Neural-network predictions for possibly hypothetical materials

formula  space group  case  theory  remark  ionization potential (IP) [eV]
Sr2Dy6O13  C2/m  (100) surface, from the bulk band edges  ML-r²SCAN+U  4f levels left out  4.40
YCoO3 (yttrium cobaltite)  C2  (150) surface, from the bulk band edges  ML-HSE06  -  6.54
(100)-oriented AlCoF5 surface  C2/m  from the bulk band edges  ML-HSE06  -  8.46
(201)-oriented H19C14N3O6 surface  P21  from the bulk band edges  ML-HSE06  -  6.45
SrCa2VF8  P2/m  (31-1) surface, from the bulk band edges  ML-HSE06  -  4.19
(11-1)-oriented C4H4N4O2Be surface  P21/c  from the bulk band edges  ML-HSE06  -  7.75
LaSiP3  P3  (11-21) surface, from the bulk band edges  ML-HSE06  -  4.91
(001)-oriented C19H10BrCl3O surface  P-1  from the bulk band edges  ML-r²SCAN+rVV10  -  5.42
CaScBO4  P21/m  (100) surface, from the bulk band edges  ML-r2SCAN  -  5.08
SrSbO2Cl  Cmcm  (110) surface, from the bulk band edges  ML-r2SCAN  -  4.98
(100)-oriented CaGeO8P2 surface  C2/c  from the bulk band edges  ML-HSE06  -  6.05
Sr(OCs)2  Pnma  (010) surface, from the bulk band edges  ML-r2SCAN  -  2.45